Machine-learning estimates, not calculations

Crystal, Case, Method, Remark, (−/0) thermodynamic transition level above the valence band edge [eV]
m-HfO2, defect pair of an interstitial Co atom and an interstitial N atom, ML-predicted HSE06 hybrid DFT, shallow levels aren't counted, 3.5